These calculated values have been blurred a little, so none is exact

Calculations on Te substituting for As next to a vacancy on the Ga site in zinc-blende GaAs [F-43m] with approximate HSE06 (remark: v_Ga can rearrange into a lower defect) yield an energy gain upon Te_As(+1) + v_Ga(-2) → Te_As–v_Ga(-1) of 0.97 eV.
With approximate HSE06, we obtain for C on O's site next to Y on Hf's site in Hf0.5Zr0.5O2 in hafnia's polar orthorhombic form, with Hf and Zr in alternate (001) planes (remark: the host may rearrange around C_O–Y_Hf(+3); the host may rearrange around C_O(+4)) a binding energy associated with C_O(+4) + Y_Hf(-1) → C_O–Y_Hf(+3) of 1.04 eV.
With approximate HSE06, we obtain for the Be_B-Be_B pair in h-BN a charge-neutral pair binding energy of 0.29 eV.
With approximate HSE06, we obtain for the P_In-V_In complex in zinc-blende InP [F-43m] (remark: P_In–v_In can rearrange into a lower defect; v_In(0) can rearrange into a lower defect; the host may rearrange around v_In(0); v_In can rearrange into a lower defect) a binding energy in the neutral charge state of 2.26 eV.
Calculations on Ba on the Hf sublattice adjacent to the Ba-on-Hf substitution in monoclinic HfO2 with approximate HSE06 yield an association energy for Ba_Hf(-2) + Ba_Hf(-2) → Ba_Hf–Ba_Hf(-4) of 0.05 eV.
Calculations on a nearest-neighbor pair of a Zr atom occupying a La site and Al at a La site in hexagonal La2O3 with approximate HSE06 yield a complex binding energy for total charge -1 of 0.72 eV.
Calculations on a nearest-neighbor pair of a Be atom at an interstitial site and As in place of one N atom in wurtzite GaN with approximate HSE06 yield a binding energy (positive if they attract) (Fermi level at mid-gap) of 0.34 eV.
With approximate HSE06, we obtain for the O interstitial immediately neighbouring the O interstitial in monoclinic Ga2O3 a binding energy of the complex formed via O_i(+1) + O_i(+1) → O_i–O_i(+2) of -0.1 eV.
With approximate HSE06, we obtain for a complex of Sr at a Zr site and Ta on the Zr site in monoclinic ZrO2 a binding energy for E_F pinned at mid-gap of 0.19 eV.
With approximate HSE06, we obtain for Re at a site normally held by W with the H_i defect as its nearest neighbour in bulk 2H-WS2 (remark: the donor level of Re_W is probably too deep) a binding energy (positive if they attract) (between neutral defects) of 1.06 eV.
With approximate HSE06, we obtain for one F atom in place of a host O atom paired with the V_O defect at nearest-neighbour distance in rutile GeO2 a pair binding energy for a Fermi level at the valence band's top of -0.77 eV.
Calculations on a complex of Mg occupying one Al site and C on the O sublattice at nearest-neighbour separation in α-Al2O3 with approximate HSE06 (remark: the host may rearrange around C_O–Mg_Al(+3); C_O(+4) may not be converged) yield a defect-pair binding energy for C_O(+4) + Mg_Al(-1) → C_O–Mg_Al(+3) of 1.87 eV.
Calculations on O on C's site next to interstitial N in 4H-SiC [P63mc] with approximate HSE06 (remark: O_C–N_i(+1) can rearrange into a lower defect; O_C–N_i can rearrange into a lower defect; N_i can rearrange into a lower defect) yield an equilibrium binding energy at mid-gap of 2.52 eV.
With approximate HSE06, we obtain for C on S's site next to F on S's site in molybdenite (MoS2) [P63/mmc] a binding energy of the neutral pair of 0.86 eV.
With approximate HSE06, we obtain for the nearest-neighbour pair of F at a site normally held by O and a single Na atom replacing Zn in wurtzite ZnO (remark: a level of Na_Zn may be missing) a binding energy of the neutral pair of 3.35 eV.
Calculations on a B_Ge substitution next to carbon replacing a germanium atom in diamond-cubic Ge [Fd-3m] with approximate HSE06 yield an equilibrium binding energy at mid-gap of -0.61 eV.